Learned estimates of DFT results for real and hypothetical materials

CsSnBi [P6₃mc] was studied in ML-DFT-HSE06, where its predicted band gap equals 0.34 eV.
Within ML-DFT-HSE06, Sr₅U₂CdS₁₀ [Imm2] is found to have a predicted band gap of 1.97 eV.
TiTl₂Ag₂S₂O₂ [I4̄2m] was studied in ML-DFT-HSE06, where its predicted band gap equals 1.80 eV.
Within an ML model of an optimally tuned hybrid with spin-orbit coupling, CdHCl [P4/nmm] is found to have a predicted band gap of 4.32 eV.
Within ML-HSEsol, NaRe2N5 [P321] is found to have a predicted band gap of 1.47 eV.
Cd2SnGeAs4 [Pmn21] was studied in ML-QSGW, where its predicted band gap equals 0.46 eV.
Ac₄Y₂Co₃N₃O₉ [R3̄m] was studied in ML-DFT-HSE06, where its predicted band gap equals 2.29 eV.
Within ML-DFT-HSE06, ZrAu₂AsP [Pm] is found to have a predicted band gap of 0.00 eV.
RaCa₂O₃ [I4₁/amd] was studied in ML-DFT-HSE06, where its predicted band gap equals 3.78 eV.
Within ML-DFT-HSE06, C₉H₇Br₂NCu₂ [Cc] is found to have a predicted band gap of 2.42 eV.
Within ML-DFT-HSE06, Na3CaY5O10 [P-1] is found to have a predicted band gap of 5.77 eV.
Within ML-DFT-HSE06, KH [P1] is found to have a predicted band gap of 4.48 eV.
Sr3WO6 [C2/m] was studied in ML-DFT-HSE06, where its predicted band gap equals 4.39 eV.
Within ML-DFT-HSE06, Ag₃₁Au(SO₄)₈Te₈ [R3] is found to have a predicted band gap of 1.50 eV.
Within ML-DFT-HSE06, TaReO₆ [P2₁/m] is found to have a predicted band gap of 2.85 eV.
Within ML-DFT-HSE06, AlIn2Mg3 [P-3m1] is found to have a predicted band gap of 0.00 eV.